crystal & space group & method & imaginary relative permittivity (2nk) at 633 nm \\
\hline
TiRh$_{2}$Ir$_{5}$ & I4/mmm, tetragonal & ML-DFT (r2SCAN) & 42.5 \\